Output of a DFT surrogate for known or invented materials.

We ran ML-r2SCAN+rVV10 on NbBi2Sb2P4 in P-1 and found that its intraband plasma frequency is 3.15 eV. When Mg5TlAs in P4/mmm is calculated with ML-DFT (r2SCAN), the ρ(300 K) is 19.2 μΩ cm. When zinc vacancy (V_Zn) diffusion in ZnHfO3 in Pm-3m (ion charge: 2, path: the easiest) is calculated with ML-r2SCAN on a learned potential's paths, the migration energy is 1.20 eV. When Cs3Mg2H7 in I4/mmm is calculated with ML-DFT (r2SCAN), the modulus of elasticity in shear is 15.0 GPa. We ran ML-r2SCAN+rVV10 with HSE06 band edges on F-43m SiGe(110) on Pnma SnS(100) and found that its ΔEv (SiGe relative to SnS) is 0.46 eV. When dicalcium silicide in P-62m is calculated with ML-DFT (r2SCAN), the intraband plasma frequency is 0.55 eV. When largely disordered Pt3Ca on amorphous ZrO2 with 7 O/nm² between them is calculated with ML-DFT (r2SCAN) (remark: a learned potential made the glass; this method failed a lab check), the EWF is 5.17 eV. We ran ML-DFT (r2SCAN) on the (11-20) Ba3SrYGa2Cu5 surface in P6/mmm and found that its work function is 2.65 eV. We ran an ML model of a dielectric-dependent hybrid + spin-orbit coupling on Sr0.5Pb0.5Hf0.25Ti0.75O3/LaScO3 on PbSnO3(001) (remark: this method failed a lab check) and found that its ΔEc (LaScO3 relative to Sr0.5Pb0.5Hf0.25Ti0.75O3) is 2.57 eV. We ran ML-DFT (r2SCAN) on amorphous Al60B25Si15 oxide (remark: a learned potential made the glass) and found that its low-frequency dielectric constant is 6.37. We ran ML-DFT (r2SCAN) on melt-quenched amorphous In0.3W0.24Ga0.23Sn0.23O1.98 (remark: a learned potential made the glass) and found that its low-frequency dielectric constant is 13.6. We ran an ML model of the study of adsorption in HSE06+D4 (starting from r2SCAN's structures) on the (015) YSc3Sn4Pd5Pt2 surface in Immm and found that its adsorption energy of sulfur from HSE06 with the D4 dispersion correction is -2.40 eV. We ran ML-DFT (r2SCAN) on Ba5OS4 in R-3c and found that its electronic contribution to the dielectric constant from r2SCAN is 4.41. When F on O's site in Sc3Ga5O12 in Ia-3d (in the growth that favours it most) is calculated with ML-r2SCAN with HSE06 band edges (remark: further charges may be stable), the defect formation energy at mid-gap is -0.06 eV. When LaMgTaPb6O14 in I-4 is calculated with ML-DFT (r2SCAN), the E_form is -1.82 eV/atom. When the LaGa0.25Y0.75O3–Sr0.5Ca0.5Sn0.25Ti0.75O3 heterointerface grown on SrTiO3(001) is calculated with an ML model of a dielectric-dependent hybrid + spin-orbit coupling (remark: this method failed a lab check), the ΔEv (LaGa0.25Y0.75O3 relative to Sr0.5Ca0.5Sn0.25Ti0.75O3) is 0.15 eV. When Mo3RhB3 in Cmcm is calculated with ML-DFT (r2SCAN), the E_form is -0.44 eV/atom. When Sr7Nb7V7WO45 in P-1 is calculated with ML-r2SCANh, the εs is 25.3. When a Mo(110) coating on CaSnO3(001) is calculated with ML-r2SCAN+rVV10 with HSE06 band edges, the Schottky barrier height for electrons is 0.17 eV. When RhPb2 deposited on InAlP2(001) is calculated with ML-r2SCAN with HSE06 band edges (remark: this method failed a lab check), the Schottky barrier height for electrons is 1.27 eV. When Na4Y3BiO8 in R-3m is calculated with ML-DFT (r2SCAN), the mh is 1.55 m_0. We ran an ML model of the study of adsorption in HSE06+D4 (starting from r2SCAN's structures) on the (100) Co2O4Al27 surface in P1 and found that its adsorption energy of sulfur from HSE06 with the D4 dispersion correction is -2.08 eV. When a RuAl(110) coating on B-terminated YB2(0001) is calculated with ML-r2SCAN+rVV10 (remark: this method failed a lab check), the reversible work per unit area to separate the interface into two free surfaces is 5.30 J m-2. When the (100) surface of Mn2SiSeS2 in Imm2 is calculated with ML-DFT (r2SCAN), the E_surf is 0.41 J m-2. When the In0.25Ga0.75As0.4375P0.5625–In0.3125Ga0.6875As0.5P0.5 heterointerface grown on GaAs(001) is calculated with ML-HSE06 + spin-orbit coupling (remark: this method failed a lab check), the ΔEv (In0.25Ga0.75As0.4375P0.5625 relative to In0.3125Ga0.6875As0.5P0.5) is -0.05 eV. When the CrPSe4 homobilayer is calculated with ML-r2SCAN+rVV10 (remark: this method failed a lab check), the energy per unit area required to separate the layers is 0.266 J m-2. We ran ML-r2SCAN+rVV10 on a CuZn(110) coating on CoO-terminated PtCoO2(01−11) (remark: this method failed a lab check) and found that its reversible work per unit area to separate the interface into two free surfaces is 2.31 J m-2. We ran ML-hybrid DFT (HSE06) on C14H20Ta2NaO2P in Cc and found that its estimated band gap is 3.86 eV. We ran ML-r2SCAN+rVV10 on NaLa2ReO6 in P21/c and found that its modulus of elasticity in shear is 50 GPa. We ran ML-DFT (r2SCAN) on KNaFe2O4 in P213 (at 300 K) and found that its isotope-pure lattice thermal conductivity (LTC) is 1.64 W/(m·K). When largely disordered OsAl/Al2O3 is calculated with ML-DFT (r2SCAN) (remark: a learned potential made the glass), the work per unit area to separate the interface without relaxation is 2.76 J m-2. We ran ML-hybrid DFT (HSE06) on the (10-10) BaGa2Si2O8 surface in P-3 (from the bulk band edges) and found that its E_vac − E_VBM is 8.91 eV.